Approximate values from a learned model for known or invented materials (not first-principles results).

According to ML-PBEsol, hexagonal BLuMn4 in P6/mmm, hexagonal has an electron-phonon resistivity at 300 K of 103 μΩ-cm.